Estimated by a model fitted to DFT

1. zinc-blende CdTe, Na interstitial with P substituting for Cd as its nearest neighbour: ML-estimated HSE06 energy lowering upon pairing, P_Cd(+1) + Na_i(+1) → P_Cd–Na_i(+2) -0.12 eV
2. rhombohedral LaAlO3, mobile interstitial Ga carrying total charge +1: estimated HSE06 rate-limiting migration barrier 1.02 eV
3. Al2O3, Ru on interstitial sites in the +4 charge state, corundum: ML-r2SCAN migration barrier 4.52 eV
4. wurtzite AlN (P63mc), Sn_Al-Zn_Al pair: ML-predicted HSE06 charge-conserving binding energy for Sn_Al(+1) + Zn_Al(-1) → Sn_Al–Zn_Al(0) 0.59 eV
5. 4H-SiC, P replacing a C atom paired with a Mn interstitial: surrogate HSE06 (remark: shallow levels aren't counted) +1/0 thermodynamic level (from VBM) 2.57 eV
6. monoclinic ZrO2, complex of the W-on-Zr substitution and the Ti_Zr substitutional defect at nearest-neighbour separation: ML-HSE06 (remark: shallow levels aren't counted) position of the +2/+1 level above the VBM 3.04 eV
7. diamond, Al atom occupying a C site next to an extra, interstitial N atom: ML-estimated HSE06 charge-conserving binding energy for Al_C(-1) + N_i(-1) → Al_C–N_i(-2) -0.14 eV
8. zinc-blende ZnSe, Hf on Zn's site next to Te on Se's site: ML-estimated HSE06 binding energy for E_F pinned at the conduction band's bottom 0.29 eV
9. monoclinic HfO2, La replacing a Hf atom paired with Se replacing an O atom: ML-HSE06 pair binding energy (La_Hf(-1) + Se_O(0) → La_Hf–Se_O(-1)) 0.4 eV
10. germanium, empty Ge lattice site directly beside a single Bi atom replacing Ge: ML-estimated HSE06 binding energy (positive if they attract) (Bi_Ge(+1) + v_Ge(-4) → Bi_Ge–v_Ge(-3)) 1.75 eV
11. diamond cubic Si (Fd-3m), nearest-neighbor pair of an Au_Si substitution and Ag substituting for Si: ML-estimated HSE06 binding energy for Ag_Si(0) + Au_Si(0) → Ag_Si–Au_Si(0) 1.72 eV
12. β-Ga2O3 (C2/m), As substituting for Ga and an empty O lattice site on neighbouring sites: ML-HSE06 (remark: shallow levels aren't counted) +2/0 level relative to the VBM 2.95 eV
13. CaF2 (Fm-3m), Cl on F's site next to interstitial F: ML-HSE06 binding energy for Cl_F(+1) + F_i(0) → Cl_F–F_i(+1) 2.28 eV
14. zinc-blende InP (F-43m), lanthanum at an indium site paired with a selenium atom occupying a phosphorus site: ML-HSE06 binding energy (positive if they attract) (Fermi level at mid-gap) 0.08 eV
15. hexagonal La2O3, complex of substitutional Mg on the La sublattice and a Cr atom at an interstitial site: ML-estimated HSE06 (remark: shallow levels aren't counted) +5/+3 level relative to the VBM 0.55 eV
16. orthorhombic Si2N2O, complex of boron in place of one silicon atom and substitutional oxygen on the nitrogen sublattice: ML-estimated HSE06 binding energy for all-neutral constituents 5.95 eV
17. zinc-blende ZnS (F-43m), N on S's site next to interstitial F: ML-estimated HSE06 energy released by the reaction N_S(-1) + F_i(0) → N_S–F_i(-1) 0.49 eV
18. C-type Sc2O3, complex of C on the O site and Zr in place of one Sc atom: ML-estimated HSE06 binding energy in the neutral charge state 2.71 eV
19. bixbyite In2O3, Nb on In's site next to interstitial Cr: ML-HSE06 binding energy of the pair in charge state +4 -1.27 eV
20. BN (F-43m), C_B-Y_B pair: estimated HSE06 neutral-state association energy 0.81 eV
21. rutile TiO2 (P42/mnm), Zr on Ti's site next to interstitial vanadium (V, which isn't a vacancy): surrogate HSE06 (remark: shallow levels aren't counted) (0/+) level relative to the valence band maximum 3 eV
22. wurtzite ZnO (P63mc), zinc vacancy beside a germanium atom occupying a zinc site: ML-HSE06 (remark: shallow levels aren't counted) transition level above valence band (+1/0) 0.44 eV
23. β-Si3N4, Re_Si-K_i pair: surrogate HSE06 energy released by the reaction Re_Si(+1) + K_i(+1) → Re_Si–K_i(+2) -0.35 eV
24. crystalline InGaZnO4, with Ga and Zn ordered in rows, nearest-neighbor pair of substitutional W on the In sublattice and Ga at a Zn site: ML-predicted HSE06 (remark: shallow levels aren't counted) transition level above valence band (+3/+2) 2.31 eV